Estimates, from a fitted model

Columns: ML-estimated fundamental gap [eV]; ML-estimated volume per atom [Å³]; ML-estimated heat of formation [eV/atom]
Ce3Te6As7 is 0.57 27 -0.87
AlInCoSe₄ is 1.86 25 -0.71
Lu₀.₉Gd₀.₁O₂ is 4.90 12.7 -3.38
InHg₄As₃.₉Br₂.₁ is 1.50 27 -0.27
CeTl2P1.92As0.08S7 is 2.33 25 -0.88
LaCuSCl₂ is 2.89 23 -1.92
Bi₃ClS₈Sr₄ is 1.36 26 -1.44
Cu₀.₃Ga₁.₇Se₂.₆₅ is 1.84 24 -0.71
LaMnAsS is 0.92 23 -1.53
Sr₄Sb₃S₈Cl is 1.97 26 -1.44
FeGd₂I₂O₁₁ is 2.65 13.3 -1.76
MgN₂H₆Br₂ is 5.62 13.0 -0.80
KVTeO₆ is 2.39 14.8 -1.87
Ga₀.₅In₀.₅SiAgSe₄ is 2.30 25 -0.55
KSr₀.₀₈Ca₃.₉₂B₃O₉ is 5.90 12.6 -3.09
CoPTe₀.₀₅S₀.₉₅ is 0.44 13.7 -0.59